crystal & space group & theory & result \\
\hline
triclinic Cs8Fe8SnGe15O48 & P1 & ML-r2SCAN+U & lead of parallel spins over the best other order -23 meV per magnetic atom \\
ScIr4Cu2 & I4/mmm & ML-r2SCAN & rms Fermi velocity 3.8 ×10⁵ m/s \\
monoclinic intermetallic Pt2Zn & C2/m & ML-r2SCAN & least unscreened plasma energy over polarisations 4.1 eV \\
K6Rb9Y5O15 & C2/m & ML-r2SCAN+U shifted to the HSE06 gap & efficiency of an ideal solar cell 0.5 μm thick by direct absorption 1 % \\